Properties predicted by machine learning for real and hypothetical materials (not simulated directly)

ML-r²SCAN predicts that BaBSb4PdO11 (No. 1) has a dE_g/dP of -22 meV/GPa.
ML-r²SCAN gives Ag2GeO3 (No. 19) (300 K) a volumetric heat capacity at constant volume of 2.4 MJ/(m³ K).
ML-r2SCAN+rVV10 gives Ba8In3Ag4GeN4 (No. 107) a reflectance (λ = 633 nm) of 35 %.
ML-r²SCAN predicts that PdGa4 (No. 87) has a solar absorptivity of the opaque material of 25 %.
ML-r²SCAN predicts that Zr6RuIn2 (No. 189) has a lowest bare plasma energy over all polarisations of 2.2 eV.
ML-r2SCAN with HSE06's shift predicts that amorphous Hf49Zr34Co10Y7 oxide (remark: a learned potential made the glass; this method failed a lab check) has a refractive index at a wavelength of 633 nm of 2.12.
ML-r²SCAN predicts that ScCuAl4Ge2 (R-3m) has a longitudinal speed of sound of 6.5 km/s.
ML-r²SCAN predicts that Sr2Pt3AlGa4 (No. 6) has an ε_2^inter(1.25 eV) of 27.
ML-r²SCAN gives SbH17C11O7 (No. 31) a largest squared electromechanical coupling factor for thickness-shear vibration of 4 %.
ML-r2SCANh gives Ga5Sb3O3 (No. 25) an estimated E_g (direct) of 0.8 eV.
ML-r²SCAN gives Ca2MgPd4Al3 (No. 194) an E-modulus of 72 GPa.
ML-r²SCAN gives Sr12Be17O29 (No. 216) a D_calc of 3.7 g/cm^3.